Machine-learning estimates, not calculations

According to ML-estimated r2SCAN+rVV10, Ag(111) in contact with CeO$_2$(110) (fluorite type) (remark: this method failed a lab check: a work of adhesion's change between two substrates) has a work of separation of 0.85 J/m². According to ML-estimated r2SCAN+rVV10, a film of Cu$_6$Sn$_5$(100) (C2/c) on BaTiF$_6$(01-12) (R-3m) (remark: this method failed a lab check: work of separation) has a work of separation of 0.42 J/m². At the ML-estimated r2SCAN+rVV10 level, a film of Ni(100) (Fm-3m) on Y$_2$BiO$_2$(103) (I4/mmm) shows a work of separation of 2.16 J/m². At the ML-estimated r2SCAN+rVV10 level, Rh(111) on LaGaO3(120) (orthorhombic perovskite structure) (remark: this method failed a lab check: a work of adhesion's change between two substrates) shows a work of separation of 1.74 J/m². At the ML-estimated r2SCAN+rVV10 level, P21/m HfSe3(001) on Fm-3m CsH(100) shows a work of separation of 0.3 J/m². According to ML-estimated r2SCAN+rVV10, a film of NiS(10-11) (R3m) on Tm$_2$O$_2$S(0001) (P-3m1) (remark: this method failed a lab check: work of separation) has a work of separation of 0.79 J/m². According to ML-estimated r2SCAN+rVV10, I4/mmm In(110) on P63mc GaN(0001)A (remark: this method failed a lab check: work of separation) has a work of separation of 2.3 J/m². According to ML-estimated r2SCAN+rVV10, a film of Pd(100) (Fm-3m) on Mo$_3$Ge(100) (Pm-3n) has a work of separation of 4.67 J/m². According to ML-estimated r2SCAN+rVV10, a film of HoTe(100) (Fm-3m) on Co$_2$Al$_9$(001) (P2$_1$/c) has a work of separation of 1.76 J/m². At the ML-estimated r2SCAN+rVV10 level, a film of Ni$_3$Sn$_4$(100) (C2/m) on MoP(10-11) (P-6m2) shows a work of separation of 3.03 J/m². At the ML-estimated r2SCAN+rVV10 level, a film of CaMg$_2$As$_2$(0001) (P-3m1) on NaF(100) (Fm-3m) shows a work of separation of 0.5 J/m². At the ML-estimated r2SCAN+rVV10 level, a film of PaIr$_3$(100) (Pm-3m) on TiO$_2$(100) (P4$_2$/mnm) (remark: this method failed a lab check: work of separation) shows a work of separation of 1.85 J/m². At the ML-estimated r2SCAN+rVV10 level, Pnma PdSi(101) on P63/mmc Hf(10-10) shows a work of separation of 3.62 J/m². According to ML-estimated r2SCAN+rVV10, F-43m BeTe(110) on Pna21 CdP2(100) has a work of separation of 0.69 J/m². At the ML-estimated r2SCAN+rVV10 level, a film of ThNi$_2$(0001) (P6/mmm) on W(110) (Pm-3n) shows a work of separation of 5.19 J/m². According to ML-estimated r2SCAN+rVV10, a film of ZrSiS(001) (P4/nmm) on MgWO$_4$(110) (P2/c) (remark: this method failed a lab check: work of separation) has a work of separation of 0.34 J/m².